Estimates, from a fitted model

ZrGeBi (RT): ML-estimated phononic thermal conductivity = 5.00 W/m·K
What's the ML-estimated lattice thermal conductivity κ_L of Ce0.91Sb11.97Co0.1Fe3.9? It's 1.49 W/(m K).
Likewise, CdCrCuSe3 possesses an ML-estimated lattice thermal conductivity of 1.0 W/(m K).
Just to confirm, the room-temperature ML-estimated lattice contribution to the thermal conductivity of ScAgZrS4 is 1.25 W/m·K.
Using NdNi0.3Fe1.7P2? Its ML-estimated lattice thermal conductivity is 4.00 W/(m K).